Machine-learning estimates, not calculations

MgMoN2(0001) deposited on Ca2GeO4(010) / ML-estimated r2SCAN+rVV10 / work of separation 2.24 J/m²
HfGeTe4(010) deposited on MoO3(100) / ML-estimated r2SCAN+rVV10 / work of separation 0.25 J/m²
P4/mmm NbIr(101) on P63/mmc Sr(0001) / ML-estimated r2SCAN+rVV10 / work of separation 2.14 J/m²
F-43m SiC(100) on Immm RbO(001) / ML-estimated r2SCAN+rVV10 / work of separation 0.29 J/m²
In2Si2O7(010) deposited on MgWO4(010) / ML-estimated r2SCAN+rVV10 / work of separation 0.87 J/m²
TiO(20-1) deposited on LaAsTe(101) / ML-estimated r2SCAN+rVV10 (remark: this method failed a lab check: work of separation) / work of separation 1.37 J/m²
Zr(10-11) deposited on NbRuSb(110) / ML-estimated r2SCAN+rVV10 (remark: this method failed a lab check: work of separation) / work of separation 3.5 J/m²
P6/mmm NbB2(10-11) on P-6m2 WC(10-11) / ML-estimated r2SCAN+rVV10 / work of separation 3.62 J/m²